crystal & space group & system & theory & remark & result \\
\hline
rubidium cadmium oxide Rb2Cd2O3 & P21/c, monoclinic & - & ML-r²SCAN & - & shear modulus 17.5 GPa \\
sodium silver mercury fluoride Na10AgHg3F23 & P2/m, monoclinic & (101) face & ML-r²SCAN & - & surface energy 0.29 J/m² \\
As2PoZn2 & P-3m1, trigonal & (10-10) face & ML-r²SCAN & - & work function 4.56 eV \\
melt-quenched amorphous Zr21.2La16O55.9N6.9 & - & - & ML-r2SCAN with HSE06's shift & a learned potential made the glass; this method failed a lab check & predicted Tauc gap 3.90 eV \\
AgSi–HfO2 interface & - & - & ML-r²SCAN & a learned potential made the glass & unrelaxed work of separation 1.26 J/m² \\
N12Sr5Ti4V2Zr & P4mm, tetragonal & - & ML-GGA-PBEsol & - & bulk modulus 142 GPa \\
IrZnSn & P42/mmc & (101) surface & an ML model of the study of adsorption in HSE06 (starting from r2SCAN's structures) & - & adsorption energy of Cl by HSE06 -0.96 eV \\
Mg3Ga2Zn2 intermetallic & Immm, orthorhombic & - & ML-r²SCAN & - & bulk modulus 59 GPa \\
zirconium platinum germanide ZrPtGe & Pnma, orthorhombic & - & ML-GGA-PBEsol & - & predicted band gap 0.00 eV \\
ScZr3N3 & Pm-3m & neutral N vacancy, N-rich & ML-r²SCAN & - & formation energy 3.68 eV \\
MoB2S4 & P3m1 & (0001) surface & ML-r2SCAN+rVV10 & - & surface energy 0.16 J/m² \\
zirconium sulfide ZrS3 & P21/m, monoclinic & Br_S center & ML-r2SCAN+rVV10 with HSE06 band edges & further charges may be stable & transition level above valence band (0/-1) 1.87 eV \\
Sc5Te4Se & C2/m & neutral Se vacancy, Se-rich & ML-r²SCAN & - & formation energy 4.06 eV \\
As3Cu2S12Sb & C2/c, monoclinic & - & ML-HSE & - & predicted band gap 1.61 eV \\
titanium tantalum telluride Ti3TaTe8 & R-3m, rhombohedral & - & ML-r2SCAN+rVV10 & - & shear modulus 17.6 GPa \\
NaBaP3O9 & P212121 & C on O's site & ML-r2SCAN with HSE06 band edges & further charges may be stable & transition level above valence band (0/-1) 3.18 eV \\
nickel selenide NiSe & F-43m, cubic & migration of the selenium vacancy, path: the easiest & ML-r2SCAN+rVV10 on a learned potential's paths & - & migration barrier 1.12 eV \\
junction between CaSnO3 and LaLuO3, pseudomorphic on Ba0.5Sr0.5HfO3(001) & - & - & an ML model of a dielectric-dependent hybrid + SOC & this method failed a lab check & electron barrier from the first layer into the second 3.29 eV \\
HfTi5SnRh intermetallic & Pmm2, orthorhombic & - & ML-r2SCAN, quasi-harmonic to first order & - & mean linear thermal expansion at 300 K by r2SCAN 8.3 10⁻⁶/K \\
lithium scandium selenide LiScSe2 & P63/mmc, hexagonal & - & ML-r2SCAN+U+rVV10 & - & predicted band gap 1.45 eV \\
F9NaO3Rb4WZr & R3m, rhombohedral & - & ML-r²SCAN & - & bulk modulus 36.3 GPa \\
Mg3Hf–ZrO2 interface & - & - & ML-r²SCAN & a learned potential made the glass & unrelaxed work of separation 2.12 J/m² \\
calcium silver cobalt oxide CaAg3Co4O12 & Im-3, cubic & - & ML-r2SCAN+U & - & formation energy -1.00 eV per atom \\
LaZrO3 & Pnma & - & ML-HSE & - & electronic permittivity 6.21 \\